Estimates for ideal, clean interfaces

When Fm-3m NaBr(110) deposited on P4/nmm LaOF(001) is calculated with estimated r2SCAN+rVV10, the separation work is 0.79 J/m².
We ran estimated r2SCAN+rVV10 on Fm-3m ThN(110) deposited on Fd-3m YIr2(111) and found that its separation work is 2.76 J/m².
When I-42d ZnSnP2(100) deposited on I4/mmm K2MgH4(001) is calculated with estimated r2SCAN+rVV10, the separation work is 0.31 J/m².
We ran estimated r2SCAN+rVV10 on I4/mmm Gd2BiO2(101) deposited on P-3m1 PdTe2(0001) and found that its separation work is 0.92 J/m².
We ran estimated r2SCAN+rVV10 on P-31c Ti3O(10-10) on Pm-3m Ni3Si(100) and found that its separation work is 4.77 J/m².
When P-3m1 Ag2F(10-10) deposited on Pbam Bi2Al4O9(010) is calculated with estimated r2SCAN+rVV10 (remark: this method failed a lab check: work of separation), the separation work is 0.62 J/m².
We ran estimated r2SCAN+rVV10 on P-62m TaN(10-11) deposited on R-3m RbSmS2(11-20) (remark: this method failed a lab check: work of separation) and found that its separation work is 1.43 J/m².
When I4/mcm CuAl2(101) on Pnma ZrPtGe(100) is calculated with estimated r2SCAN+rVV10, the separation work is 3.35 J/m².
We ran estimated r2SCAN+rVV10 on Fm-3m VH2(111) deposited on Pm-3m PrB6(111) and found that its separation work is 2.23 J/m².
We ran estimated r2SCAN+rVV10 on P-3m1 TiSe2(0001) deposited on R-3 Mo3Te4(10-11) and found that its separation work is 0.29 J/m².
We ran estimated r2SCAN+rVV10 on a Ga(010)/CaCO3(10−14) stack (remark: this method failed a lab check: a work of adhesion's change between two substrates) and found that its ideal work of separation (W_sep) is 0.48 J/m².
When Imma BaAg2(011) deposited on Fd-3m ZnCr2O4(111) is calculated with estimated r2SCAN+rVV10 (remark: this method failed a lab check: work of separation), the separation work is 1.8 J/m².